compound  symmetry  case  method  frequency below which heat is carried (50%) [cm-1]
LaRh₂VO₆  R3  at a temperature of 300 K  ML-r2SCAN+U  61.5
YBO₃  P1̄  at a temperature of 300 K  ML-r2SCAN  69.6